Estimates from a network trained on simulations for known or invented materials (not calculations)

With ML-r2SCAN with HSE06's shift, we obtain for amorphous Hf52Si27Al12Ti9 oxide (remark: a learned potential made the glass; this method failed a lab check) an estimated band gap energy by the Tauc method of 4.46 eV.
With ML-r2SCAN with HSE06's shift, we obtain for melt-quenched amorphous Se₀.₄₇As₀.₃Ga₀.₂₃ (remark: a learned potential made the glass; this method failed a lab check) an estimated band gap energy by the Tauc method of 1.40 eV.
Calculations on melt-quenched amorphous Sb₀.₄₈S₀.₂₈Se₀.₂₄ with ML-r2SCAN with HSE06's shift (remark: a learned potential made the glass; this method failed a lab check) yield an estimated band gap energy by the Tauc method of 1.13 eV.
With ML-r2SCAN with HSE06's shift, we obtain for melt-quenched amorphous S₀.₈₂Te₀.₁₃As₀.₀₅ (remark: a learned potential made the glass; this method failed a lab check) an estimated band gap energy by the Tauc method of 1.56 eV.
With ML-r2SCAN with HSE06's shift, we obtain for a-SiO₂-La₂O₃-SrO (molar ratio 70.9:16.3:12.8) (remark: a learned potential made the glass; this method failed a lab check) an estimated band gap energy by the Tauc method of 6.47 eV.
With ML-r2SCAN with HSE06's shift, we obtain for amorphous Si18As21Nb20Se41 (remark: a learned potential made the glass; this method failed a lab check) an estimated band gap energy by the Tauc method of 1.62 eV.
Calculations on melt-quenched amorphous Al₀.₅₆La₀.₄₄Ox with ML-r2SCAN with HSE06's shift (remark: a learned potential made the glass; this method failed a lab check) yield an estimated band gap energy by the Tauc method of 5.76 eV.
Calculations on melt-quenched amorphous Se₀.₄₆Pb₀.₂₃Ge₀.₁₆S₀.₁₅ with ML-r2SCAN with HSE06's shift (remark: a learned potential made the glass; this method failed a lab check) yield an estimated band gap energy by the Tauc method of 1.57 eV.
Calculations on melt-quenched amorphous Bi₀.₃₅Y₀.₃₅Si₀.₃O₁.₆₅ with ML-r2SCAN with HSE06's shift (remark: a learned potential made the glass; this method failed a lab check) yield an estimated band gap energy by the Tauc method of 3.96 eV.
With ML-r2SCAN with HSE06's shift, we obtain for amorphous Si61B39 oxynitride with 67% N (remark: a learned potential made the glass; this method failed a lab check) an estimated band gap energy by the Tauc method of 4.66 eV.
With ML-r2SCAN with HSE06's shift, we obtain for melt-quenched amorphous Hf₀.₇₄Ta₀.₁₂Al₀.₀₉Zr₀.₀₅O₂.₀₂ (remark: a learned potential made the glass; this method failed a lab check) an estimated band gap energy by the Tauc method of 5.09 eV.
With ML-r2SCAN with HSE06's shift, we obtain for melt-quenched amorphous aluminum silicon yttrium boron oxynitride (Al₀.₄₅Si₀.₂₃Y₀.₁₇B₀.₁₅O₀.₉₄₇N₀.₄₄₆) (remark: a learned potential made the glass; this method failed a lab check) an estimated band gap energy by the Tauc method of 4.90 eV.
With ML-r2SCAN with HSE06's shift, we obtain for amorphous Hf80Sc20 oxide (remark: a learned potential made the glass; this method failed a lab check) an estimated band gap energy by the Tauc method of 5.46 eV.
With ML-r2SCAN with HSE06's shift, we obtain for amorphous Bi57Te37Se6 (remark: a learned potential made the glass; this method failed a lab check) an estimated band gap energy by the Tauc method of 0.67 eV.
Calculations on melt-quenched amorphous Te₀.₇₃S₀.₁₆Si₀.₁₁ with ML-r2SCAN with HSE06's shift (remark: a learned potential made the glass; this method failed a lab check) yield an estimated band gap energy by the Tauc method of 0.64 eV.
With ML-r2SCAN with HSE06's shift, we obtain for melt-quenched amorphous Ca₀.₆₅Se₀.₁₉Hf₀.₁Ga₀.₀₆ (remark: a learned potential made the glass; this method failed a lab check) an estimated band gap energy by the Tauc method of 2.27 eV.